Estimates from a network trained on simulations (not calculations).

Bi in Ru at 550 K by ML-r2SCAN meta-GGA => grain-boundary segregation free energy ΔG_seg -1.06 eV
VAsS3O13 in P2_1, (001) facet, from the bulk band edges by ML-HSE06 hybrid DFT => ionization energy 10.06 eV
Sc2Mn3Zn2Pd12 in Ibam by ML-r2SCAN meta-GGA => plasma frequency 3.07 eV
Y7Zn7Ag4Hg in Cm by ML-r2SCAN+rVV10 => formation energy from the elements -0.38 eV per atom
Zr2Mn5Sn3 in Pmn2_1 by ML-r2SCAN meta-GGA => incompressibility 78 GPa
Pd3Mo/amorphous SiO2 by ML-r2SCAN meta-GGA (remark: a learned potential made the glass; this method failed a lab check) => effective metal work function 4.54 eV
Ag2ZnGeTe3S in Cm, (111) facet by ML-r2SCAN+rVV10 => surface energy 0.43 J m-2
PdBi2/1L MoSi2N4 by ML-r2SCAN+rVV10 => Wad (unrelaxed) 0.31 J m-2
CsScS2 in P3_121 by ML-r2SCAN meta-GGA => CBM effective mass 1.51 mₑ
MgSiP2 in R-3 by ML-r2SCAN meta-GGA => low-frequency dielectric constant 10.3
LaCu2 in P6_3/mmc by ML-r2SCAN meta-GGA => incompressibility 72 GPa
Ti3Cu4 on 4H-SiC(0001) by ML-r2SCAN with HSE06 band edges (remark: this method failed a lab check) => Schottky barrier Φn 1.22 eV
a-Sr-Sn-O (cation ratio Sr:Sn = 57:43) by ML-r2SCAN+rVV10 (remark: a learned potential made the glass) => density ρ 5.29 g/cm3
a-Ta-Bi-Si-O (cation ratio Ta:Bi:Si = 65:18:17) by ML-r2SCAN meta-GGA (remark: a learned potential made the glass) => dielectric constant κ (static) 16.7
film of Ni (001) on rock salt-type SrO (110) by ML-r2SCAN+rVV10 with HSE06 band edges => Schottky barrier Φn 1.73 eV
LiPr(SO4)2 in P2_1/c by ML-HSE06 hybrid DFT => clamped-ion dielectric permittivity ε(∞) 2.66
SnBr4·2H2O in Pbcn by ML-r2SCAN+rVV10 => hole mass 3.16 mₑ
Zn3Cu13 in Pnma by ML-r2SCAN, quasi-harmonic to first order => αV/3 at 300 K (r2SCAN) 16.2 10⁻⁶/K
RaCaSn2O6 in Pmmn, (102) facet by ML-r2SCAN meta-GGA => surface energy 1.20 J m-2
a-Si24.9Y7.4B4.8O52.2N10.7 by ML-r2SCAN+rVV10 (remark: a learned potential made the glass) => density ρ 3.02 g/cm3
amorphous Zr79Hf11Y10 oxide by ML-r2SCAN+rVV10 (remark: a learned potential made the glass) => density ρ 5.94 g/cm3
Ta4FeP in P4/mcc, (101) facet by ML-r2SCAN meta-GGA => surface energy 2.64 J m-2
Pm-3m VIr3 (111) grown on Pca2_1 ZrO2 (100) by ML-r2SCAN+rVV10 (remark: this method failed a lab check) => work of separation (WoS) 2.47 J m-2
La in P6_3/mmc, isolated Ge impurity by ML-r2SCAN meta-GGA => heat of solution ΔH_sol from the pure element -1.39 eV
PtRhS4 in C2/m by ML-r2SCAN+rVV10 => plasma frequency 3.32 eV
Zr2SnC in P63/mmc, (10-12) surface by ML-DFT (PBEsol) => vacuum work function 3.37 eV
NbNi3 on AlGaN2(000-1) by ML-r2SCAN with HSE06 band edges (remark: this method failed a lab check) => Schottky barrier Φn 2.05 eV
Pt3Si2 in P4/mbm, (100) facet by ML-r2SCAN meta-GGA => surface energy 1.13 J m-2
amorphous Ge45Zn38Se17 by ML-r2SCAN+rVV10 (remark: a learned potential made the glass) => energy of formation from the elements -0.08 eV per atom
amorphous Si63Co24Sr13 oxide by ML-r2SCAN+rVV10 (remark: a learned potential made the glass) => energy of formation from the elements -2.83 eV per atom
V4TaO4 in I4/m, (001) facet by ML-DFT-LDA => vacuum work function 3.35 eV
DyCrB4 in Pbam, (101) surface by ML-r2SCAN meta-GGA => surface energy 2.82 J m-2